Estimates only: a machine-learned model predicted what each named method would give, and no value below is a calculation or measurement. Some random noise has been added.

Here the film-substrate work of separation (including relaxation, with the impurity remaining on the surface where it is more stable) for the Mo(110)/ZrN(110) (rock salt structure) boundary decorated with a sheet density of 6.8e14 O atoms per cm² (remark: not checked against measurements) is given by surrogate r2SCAN as 1.05 J/m².
For the segregation energy per dopant atom of a single S interstitial at the boundary between Si(111) and a film of Cd (remark: an idealized interface), surrogate r2SCAN yields -3.0 eV.
With the surrogate r2SCAN functional, the segregation energy (negative when the best interface site is more stable than a site inside the semiconductor) for Te on a host lattice site at the interface of Ge(110) with an overlayer of Ni2Si (Co2Si type) (remark: an idealized interface) works out to about -2.4 eV.
Q: What is the surrogate HSE06 pair binding energy for interstitial vanadium directly beside the Te_O substitutional defect in quartz-type GeO2 (remark: all defects neutral)? A: -1.0 eV.
[surrogate HSE06] The cumulative binding energy for a dopant-vacancy complex of composition AsPV in Si (remark: all defects neutral) is 3.7 eV.
Next is one Ni atom in an interstitial position at the boundary between Si(001) and a film of amorphous Sc0.9Hf0.1O1.55 (remark: an idealized interface; a learned potential made the glass), where surrogate r2SCAN puts the interface segregation energy at 0.3 eV.
What does surrogate r2SCAN give for the best-site segregation energy (interface minus semiconductor interior) of the Li interstitial at the Hf2Cu/Si(110) interface (remark: an idealized interface)? about -0.2 eV.
We report the surrogate HSE06 binding energy (separated minus paired, all defects neutral) for one Na atom in place of a host Sr atom as a nearest neighbour of one Se atom in place of a host O atom in SrTiO3 (I4/mcm) as 1.10 eV.
For In0.5Ga0.5As, with In and Ga in alternate (001) planes (the real alloy is mostly random) with Si at a site normally held by As sitting right next to F on the As sublattice, we find the surrogate HSE06 neutral complex binding energy to be about 0.9 eV.
For a system consisting of a substitutional Mg atom at the junction of YSi and Ge(001) (remark: an idealized interface), the surrogate r2SCAN bulk-to-interface transfer energy (dopant energy at the best interface site minus that in the semiconductor) is -1.34 eV.
We consider the Hf2Ga3/Si(110) interface with C on the Si sublattice (remark: an idealized interface), for which the surrogate r2SCAN interfacial segregation energy (energy at the preferred interface site, taking the semiconductor interior as zero) is -1.4 eV.
If surrogate HSE06 is used for the first-neighbour pair formed by Ag at an interstitial site and substitutional P on the Te site in zinc-blende CdTe, the resulting binding energy (cost of moving the two defects far apart, all species neutral) is about 1.57 eV.
Surrogate r2SCAN predicts the interface segregation energy for the Pd interstitial sitting between the MoN film and the Si(001) surface (remark: an idealized interface) to be about -1.5 eV.
Density functional theory with surrogate HSE06 puts the pair binding energy (energy of the isolated neutral defects minus that of the neutral pair) for the 1NN complex of one Te atom in place of a host Ge atom with one Pt atom in place of a host Ge atom in germanium at 2.00 eV.
For the Be-on-Si substitution and the Ta-on-Ge substitution side by side in SiGe, ordered as zinc blende (the real alloy is random), we find the surrogate HSE06 pair binding energy (neutral charge states, negative if unbound) to be 1.44 eV.
The surrogate r2SCAN prediction for the interfacial work of separation (both surfaces relaxed, impurity retained by the one that binds it more strongly) of Ru(0001) on β-YF3-type YF3(001) with 0.43 ML of S trapped beneath the film (remark: not checked against measurements) is 0.1 J/m².
[surrogate r2SCAN] The minimum segregation energy (interface minus semiconductor interior, at the most favourable site) for a single S atom replacing Si at the junction of Nb3Pt (relaxed from COD 1538015) and Si(110) (remark: an idealized interface) is -2.5 eV.
